KLaO<sub>2</sub> (10-14)/MgIn<sub>2</sub>S<sub>4</sub> (100); ML-r2SCAN+rVV10 with HSE06 band edges; valence offset (film less substrate) 0.70 eV
CaCO<sub>3</sub> (10-14)/RuGa<sub>2</sub> (010); ML-r2SCAN+rVV10 with HSE06 band edges; valence offset (film less substrate) -3.86 eV
Bi<sub>2</sub>Al<sub>4</sub>O<sub>9</sub> (010)/Ge (111); ML-r2SCAN+rVV10 with HSE06 band edges; valence offset (film less substrate) -2.96 eV
Fm-3m CaO(100) on P2/c GdTaO4(001); ML-r2SCAN+rVV10 with HSE06 band edges (remark: 4f levels left out); valence offset (film less substrate) 1.23 eV
CaI<sub>2</sub> (0001)/GeSb<sub>2</sub>Te<sub>4</sub> (0001); ML-r2SCAN+rVV10 with HSE06 band edges; valence offset (film less substrate) -2.29 eV
BaZrO<sub>3</sub> (110)/CuInSe<sub>2</sub> (101); ML-r2SCAN+rVV10 with HSE06 band edges; valence offset (film less substrate) -2.50 eV
Pm-3m KZnF3(100) on Fd-3m Ge(100), fit 4; ML-r2SCAN+rVV10 with HSE06 band edges; valence offset (film less substrate) -4.21 eV
R-3m RbDyO2(10-14) on I41/a CaMoO4(001); ML-r2SCAN+rVV10 with HSE06 band edges (remark: 4f levels left out); valence offset (film less substrate) 1.85 eV
P-3m1 TiS2(0001) on P63/mmc MoSe2(0001), fit 2; ML-r2SCAN+rVV10 with HSE06 band edges; valence offset (film less substrate) -0.14 eV
Al<sub>5</sub>C<sub>3</sub>N (0001)/Cu<sub>2</sub>ZnSnS<sub>4</sub> (001), fit 3; ML-r2SCAN+rVV10 with HSE06 band edges; valence offset (film less substrate) -0.35 eV
WS<sub>2</sub> (0001)/ZrGeO<sub>4</sub> (001); ML-r2SCAN+rVV10 with HSE06 band edges; valence offset (film less substrate) 3.39 eV
R-3m BaTiF6(11-20) on Pnna GeAsSe(001); ML-r2SCAN+rVV10 with HSE06 band edges; valence offset (film less substrate) -4.52 eV
InN (11-20)/SnS<sub>2</sub> (0001), fit 2; ML-r2SCAN+rVV10 with HSE06 band edges; valence offset (film less substrate) 1.33 eV
Fm-3m Na2S(111) on Pa-3 PtAs2(100); ML-r2SCAN+rVV10 with HSE06 band edges; valence offset (film less substrate) -1.06 eV
P63mc AlN(11-20) on R-3c NaNO3(10-11); ML-r2SCAN+rVV10 with HSE06 band edges; valence offset (film less substrate) 1.97 eV
Mg<sub>3</sub>Sb<sub>2</sub> (10-11)/rhombohedral GeTe (11-20); ML-r2SCAN+rVV10 with HSE06 band edges; valence offset (film less substrate) 0.20 eV
hexagonal CdSe (10-10)/CrSBr (001); ML-r2SCAN+rVV10 with HSE06 band edges; valence offset (film less substrate) 0.78 eV
SrMg<sub>2</sub>Sb<sub>2</sub> (10-11)/Bi<sub>2</sub>O<sub>2</sub>S (021); ML-r2SCAN+rVV10 with HSE06 band edges; valence offset (film less substrate) 1.67 eV
AgScO<sub>2</sub> (0001)/BiOF (001); ML-r2SCAN+rVV10 with HSE06 band edges; valence offset (film less substrate) 3.07 eV
LiCl (100)/LaBO<sub>3</sub> (101); ML-r2SCAN+rVV10 with HSE06 band edges; valence offset (film less substrate) -0.16 eV
MgS (100)/SrTiO<sub>3</sub> (110); ML-r2SCAN+rVV10 with HSE06 band edges; valence offset (film less substrate) 1.74 eV
SrAu<sub>2</sub>O<sub>4</sub> (110)/MgPdF<sub>6</sub> (01-12); ML-r2SCAN+rVV10 with HSE06 band edges; valence offset (film less substrate) 2.33 eV
trigonal GeO<sub>2</sub> (10-11)/SrTiO<sub>3</sub> (110); ML-r2SCAN+rVV10 with HSE06 band edges; valence offset (film less substrate) -1.65 eV
F-43m ZnSe(110) on Pnnm CaCl2(010); ML-r2SCAN+rVV10 with HSE06 band edges; valence offset (film less substrate) 2.48 eV